According to ML-r2SCAN+rVV10, ScS(100)/La2Si2O7(011) (remark: this method failed a lab check) has a work of separation of 0.68 J/m^2.
According to ML-r2SCAN+rVV10, HoMg(100)/AgInTe2(001) (remark: this method failed a lab check) has a work of separation of 2.69 J/m^2.
At the ML-r2SCAN+rVV10 level, Ca2AsI(10-14)/Ta2AlC(0001), coincidence cell 2 (remark: this method failed a lab check) shows a work of separation of 1.80 J/m^2.
According to ML-r2SCAN+rVV10, NaF(100)/Ag2GeS3(010) (remark: this method failed a lab check) has a work of separation of 0.28 J/m^2.
At the ML-r2SCAN+rVV10 level, CaTiO3(010)/MoSe2(0001) (remark: this method failed a lab check) shows a work of separation of 0.50 J/m^2.
According to ML-r2SCAN+rVV10, HfSi2(010)/CaMg2As2(0001) (remark: this method failed a lab check) has a work of separation of 1.42 J/m^2.
At the ML-r2SCAN+rVV10 level, RuO2(110)/BaAl2O4(0001) (remark: this method failed a lab check) shows a work of separation of 1.56 J/m^2.
According to ML-r2SCAN+rVV10, NiGe(101)/Sr3V2O8(01-15), coincidence cell 2 (remark: this method failed a lab check) has a work of separation of 0.93 J/m^2.
According to ML-r2SCAN+rVV10, Mg4Ta2O9(0001)/RbBr(100) (remark: this method failed a lab check) has a work of separation of 0.66 J/m^2.
According to ML-r2SCAN+rVV10, TiO(001)/Ca2PI(10-14) (remark: this method failed a lab check) has a work of separation of 1.04 J/m^2.
At the ML-r2SCAN+rVV10 level, Co2Si(100)/SnO2(100), coincidence cell 2 (remark: this method failed a lab check) shows a work of separation of 2.40 J/m^2.
At the ML-r2SCAN+rVV10 level, TaSi2(10-10)/AlAs(100) (remark: this method failed a lab check) shows a work of separation of 2.16 J/m^2.
According to ML-r2SCAN+rVV10, Fe(111)/Pd(111) (remark: this method failed a lab check) has a work of separation of 4.28 J/m^2.
At the ML-r2SCAN+rVV10 level, SiTe2(0001)/FeAl6(001) (remark: this method failed a lab check) shows a work of separation of 1.39 J/m^2.
At the ML-r2SCAN+rVV10 level, GdTaO4(010)/AlGaN2(100) [wurtzite (11-20)] (remark: this method failed a lab check) shows a work of separation of 2.79 J/m^2.
At the ML-r2SCAN+rVV10 level, NdZn(110)/Zr2Se(010) (remark: this method failed a lab check) shows a work of separation of 2.27 J/m^2.
According to ML-r2SCAN+rVV10, MgI2(0001)/Si(111), coincidence cell 3 (remark: this method failed a lab check) has a work of separation of 0.32 J/m^2.
According to ML-r2SCAN+rVV10, MoP(0001)/4H SiC(11-20) (remark: this method failed a lab check) has a work of separation of 4.35 J/m^2.
According to ML-r2SCAN+rVV10, I41/a BaWO4(001) on R-3m Ba3Nb2O8(01-12) (remark: this method failed a lab check) has a work of separation of 0.95 J/m^2.
At the ML-r2SCAN+rVV10 level, I-42d AgAlS2(101) on P42/mnm SnO2(100), fit 2 (remark: this method failed a lab check) shows a work of separation of 1.12 J/m^2.
At the ML-r2SCAN+rVV10 level, YMg(110)/SnF3(100) (remark: this method failed a lab check) shows a work of separation of 3.74 J/m^2.
At the ML-r2SCAN+rVV10 level, Fm-3m SrO(100) on C2/c YNbO4(22-1), fit 2 (remark: this method failed a lab check) shows a work of separation of 1.12 J/m^2.
According to ML-r2SCAN+rVV10, La2TiO5(001)/NaMgF3(001) (remark: this method failed a lab check) has a work of separation of 1.16 J/m^2.
At the ML-r2SCAN+rVV10 level, GaP(111)B/body-centered cubic W(110), coincidence cell 3 (remark: this method failed a lab check) shows a work of separation of 3.46 J/m^2.
At the ML-r2SCAN+rVV10 level, BeF2(10-11)/RbCl(100) (remark: this method failed a lab check) shows a work of separation of 0.46 J/m^2.
According to ML-r2SCAN+rVV10, Cmcm Gd3NbO7(111) on P63/mmc C(0001) (remark: this method failed a lab check) has a work of separation of 0.42 J/m^2.
According to ML-r2SCAN+rVV10, Al(111)/InSb(111)A (remark: this method failed a lab check) has a work of separation of 0.95 J/m^2.
At the ML-r2SCAN+rVV10 level, Fm-3m CaO(100) on Fd-3m Si(111) (remark: this method failed a lab check) shows a work of separation of 1.29 J/m^2.
According to ML-r2SCAN+rVV10, BaMg2As2(10-11)/Ni(111) (remark: this method failed a lab check) has a work of separation of 1.67 J/m^2.
At the ML-r2SCAN+rVV10 level, Pm-3m LaPd3(111) on Fm-3m CaF2(110), fit 2 (remark: this method failed a lab check) shows a work of separation of 0.85 J/m^2.
At the ML-r2SCAN+rVV10 level, CaCO3(10-11)/SiC2N4(111) (remark: this method failed a lab check) shows a work of separation of 1.16 J/m^2.
According to ML-r2SCAN+rVV10, OsSb2(110)/CuAlTe2(001), coincidence cell 2 (remark: this method failed a lab check) has a work of separation of 0.93 J/m^2.